Estimated by a model fitted to DFT

rhombohedral LaAlO3 (R-3c), Be on Al's site next to C on Al's site by ML-HSE06 (remark: shallow levels aren't counted) => (4+/3+) level's depth below the conduction band minimum 5.2 eV
beta-Ga2O3 (C2/m), hafnium–barium defect pair (Hf_Ga–Ba_Ga) by ML-estimated HSE06 (remark: shallow levels aren't counted) => (+/0) level's depth below the conduction band minimum 3.24 eV
alpha-Al2O3 (R-3c), Be on Al's site next to interstitial Be by ML-predicted HSE06 (remark: shallow levels aren't counted) => (3+/+) level's depth below the conduction band minimum 8.05 eV
bixbyite In2O3, molybdenum–molybdenum defect pair (Mo_In–Mo_In) by surrogate HSE06 (remark: shallow levels aren't counted) => (5+/4+) level's depth below the conduction band minimum 1.76 eV
InGaZnO4 (P2/m), Ag on Ga's site next to Mg on In's site, an ordered alloy by estimated HSE06 (remark: shallow levels aren't counted) => (+/0) level's depth below the conduction band minimum 2.68 eV
ferroelectric orthorhombic HfO2, hydrogen–carbon defect pair (H_i–C_Hf) by ML-predicted HSE06 (remark: shallow levels aren't counted) => (+/-) level's depth below the conduction band minimum 2.64 eV
zircon-type ZrSiO4, sodium–silver defect pair (Na_Zr–Ag_Si) by estimated HSE06 (remark: shallow levels aren't counted) => (+/0) level's depth below the conduction band minimum 5.97 eV
CuAu-I ordered InGaAs2 (P-4m2), Ba on Ga's site next to a vacancy of In, an ordered alloy by surrogate HSE06 (remark: shallow levels aren't counted) => (0/-) level's depth below the conduction band minimum 0.11 eV